# Surrogate-model predictions for possibly hypothetical materials (not calculations)

ML-r2SCAN with hybrid band edges gives amorphous Sc0.8Al0.2O1.5 on Si (remark: a learned potential made the glass; this method failed a lab check) an electron barrier of 1.66 eV. ML-r2SCAN with hybrid band edges predicts that 4H-SiC covered by Ge₀.₉Sc₀.₁O₁.₉₅ (remark: a learned potential made the glass; this method failed a lab check) has an electron barrier of 0.09 eV. ML-r2SCAN with hybrid band edges predicts that InP covered by Sc₀.₆Al₀.₄O₀.₉₁N₀.₃₉ (remark: a learned potential made the glass; this method failed a lab check) has an electron barrier of 2.29 eV. ML-r2SCAN with hybrid band edges gives InGaP₂ covered by Mg₀.₈In₀.₂O₁.₁ (remark: a learned potential made the glass; this method failed a lab check) an electron barrier of 0.28 eV.